Rough figures, taken from calculations and perturbed at random

| Compound | Space group | Case | Theory | Remark | Result |
|---|---|---|---|---|---|
| GeO2 | P3121 | Na migration by the interstitial mechanism, α-quartz, charge +1 | approximate r2SCAN | 1 of the search's elastic bands or relaxations gave no result, which could hide a lower path | migration energy barrier along the [0 0 1] direction 0.22 eV |
| bixbyite scandium oxide | Ia-3, cubic | Ru interstitial migration, singly positive, unpaired electrons: 1 | approximate HSE06 | - | three-dimensional migration energy 2.22 eV |
| 2H-tungsten disulfide | - | V_{W}-Re_{W} | approximate HSE06 | the donor level of Re_W is probably too deep | association energy (positive means attraction) for (Re_{W}–V_{W})^× formed from Re_{W}^• + V_{W}′ 0.6 eV |
| α-quartz silica | P3221, trigonal | H_{i}-N_{O} | approximate HSE06 | N_O–H_i(-2) is lower with its parts further apart | charge-state transition level (0/2−) referenced to the VBM 7 eV |
| monoclinic zirconia | P21/c, monoclinic | Mg_{Zr}-Hf_{Zr} | approximate HSE06 | the host may rearrange around Hf_Zr–Mg_Zr(+1) | charge-state transition level (+/0) referenced to the VBM 0.6 eV |
| θ-alumina | C2/m, monoclinic | Cu interstitial migration, singly positive | approximate r2SCAN | - | migration energy barrier along the [0 1 0] direction 0.06 eV |
| 4H-silicon carbide | - | F_{C}-C_{Si} | approximate HSE06 | - | charge-state transition level (0/−) referenced to the VBM 3.01 eV |
| wurtzite AlN | P63mc | interstitial N next to interstitial N | approximate HSE06 | - | association energy (positive means attraction) for (N_{i}–N_{i})′ formed from N_{i}′ + N_{i}^× 0.44 eV |
| wurtzite GaN | P63mc | Mg on Ga's site next to Mn on Ga's site | approximate HSE06 | - | association energy (positive means attraction) for (Mg_{Ga}–Mn_{Ga})′ formed from Mg_{Ga}′ + Mn_{Ga}^× 0.25 eV |
| disilicon dinitride oxide | Cmc21, orthorhombic | H_{i}-B_{Si} | approximate HSE06 | B_Si–H_i(-2) is lower with its parts further apart | association energy (positive means attraction) for n-type limit, EF = Ec -0.76 eV |
| hexagonal boron nitride | P63/mmc, hexagonal | Cr interstitial migration, net charge 0 | approximate r2SCAN | At the highest saddle the closed shell isn't the lowest electronic state; If the spin changes on the way, to 4 unpaired electrons, the barrier in r2SCAN could be as low as 0.35 eV; If the spin changes on the way, to 4 unpaired electrons, the barrier in HSE06 could be as low as 0.19 eV; If the spin changes on the way, to 2 unpaired electrons, the barrier in r2SCAN in the smaller cell could be as low as 1.31 eV | migration energy for two-dimensional diffusion in the (0 0 1) plane 1.84 eV |
| diamond-cubic silicon | Fd-3m, cubic | Ni interstitial migration, net charge 0 | approximate HSE06 | - | three-dimensional migration energy 0.28 eV |
| A-lanthanum oxide | - | H_{i}-V_{La} | approximate HSE06 | the host may rearrange around v_La–H_i(+1); the host may rearrange around v_La(0) | association energy (positive means attraction) for (V_{La}–H_{i})^• formed from V_{La}^× + H_{i}^• 1.1 eV |
| β-silicon nitride | P63/m, hexagonal | vanadium interstitial migration, doubly positive, unpaired electrons: 3 | approximate r2SCAN | - | migration energy barrier along the [0 0 1] direction 0.95 eV |
| cubic indium oxide | - | Ti_{In}-C_{O} | approximate HSE06 | C_O–Ti_In(+7) has rearranged away from the named sites; the host may rearrange around C_O–Ti_In(+7); C_O–Ti_In(+7) may not be converged; the host may rearrange around C_O–Ti_In(+5); C_O–Ti_In(+5) may not be converged | charge-state transition level (7+/5+) referenced to the VBM 1.46 eV |
| cubic diamond (carbon) | - | Ge_{C}-Al_{C} | approximate HSE06 | - | charge-state transition level (0/−) under the CBM 1.96 eV |